Source of all values: a machine-learned model estimating the named method's output, not calculations or measurements. Some random noise has been added.

Q: What is the estimated HSE06 pair binding energy for a defect pair in 3C-SiC with Te at a site normally held by C next to one B atom in an interstitial position (remark: all defects neutral)? A: -0.7 eV.
Turning to the N interstitial and a single N atom replacing O in adjacent positions in the ZrSiO4 lattice, the estimated HSE06 defect binding energy (pair and separate parts all uncharged, positive means bound) amounts to about 2.7 eV.
Using estimated HSE06, we find that the pair binding strength (energy by which the neutral pair lies below its separate neutral constituents) for a single Bi atom replacing Al and an extra H atom between lattice sites side by side in θ-Al2O3 is 1.4 eV.
The estimated HSE06 binding energy for F on the O sublattice and the Fe interstitial side by side in SiO2 (P3221) (remark: all defects neutral) is about 0.3 eV.
For the nearest-neighbour pair of Pt on the Zr sublattice and B occupying one Si site in ZrSiO4, the neutral-pair binding energy (positive when the pair is more stable than its separate neutral parts) expected from estimated HSE06 is 2.15 eV.
For an extra Cl atom between lattice sites and the P_O substitutional defect in adjacent positions in the hexagonal La2O3 lattice, the binding energy (energy released when two neutral defects form a neutral pair) at the estimated HSE06 level of theory is about 0.0 eV.
With estimated HSE06, the neutral-pair binding energy for the Sc interstitial immediately neighbouring Zn at an interstitial site in BAs is about 0.87 eV.
Evaluating the pairing energy (isolated neutral defects minus neutral pair, positive if bound) for the F interstitial as a nearest neighbour of Cl on the O sublattice in orthorhombic Si2N2O with estimated HSE06 gives about 3.88 eV.
As for the first-neighbour pair formed by substitutional Hf and the Mn interstitial in diamond, the binding energy (separated minus paired, all defects neutral) with estimated HSE06 comes out at 3.2 eV.
Estimated HSE06 | the first-neighbour pair formed by one Na atom in an interstitial position and an interstitial C atom in HfO2 (Pca21) (remark: all defects neutral) | pair binding energy | about 3.2 eV
The table lists the estimated HSE06 pairing energy (isolated neutral defects minus neutral pair, positive if bound) for an extra vanadium atom between lattice sites and one Hf atom in place of a host Sn atom in adjacent positions in the SnO2 (P42/mnm) lattice as about 0.8 eV.
The defect-pair binding energy (all species neutral, positive for attraction) for the 1NN complex of Sc occupying one Ti site with one Br atom in place of a host O atom in TiO2 (I41/amd), according to estimated HSE06, is 3.7 eV.
The short answer is that the estimated HSE06 association energy (energy released on pairing, with all species neutral) for a single Ti interstitial directly beside the H interstitial in zinc-blende ZnTe is 2.0 eV.
Entry for one Hf atom in place of a host La atom in the first coordination shell of a single Ag atom replacing Al in rhombohedral LaAlO3: estimated HSE06 pair dissociation energy (energy needed to split the neutral pair into isolated neutral defects) = 4.26 eV.
In estimated HSE06, the neutral-state binding energy associated with an interstitial O atom adjacent to Cu substituting for Ti in anatase TiO2 is about 0.1 eV.
For the pairwise binding energy of a complex of a single F interstitial and a single Ga atom replacing Si at nearest-neighbour separation in zircon, ZrSiO4 (remark: all defects neutral), estimated HSE06 yields about 1.35 eV.
The pair binding energy (neutral charge states, negative if unbound) for one Li atom adsorbed on the sheet paired with Br on the Se sublattice at nearest-neighbour distance in monolayer MoSe2, according to estimated HSE06, is about 0.9 eV.
We consider the nearest-neighbour pair of the Ta_Zn substitutional defect and In on the Zn sublattice in zinc-blende ZnTe, for which the estimated HSE06 binding energy (neutral pair relative to its separate neutral parts, positive if bound) is about 0.6 eV.
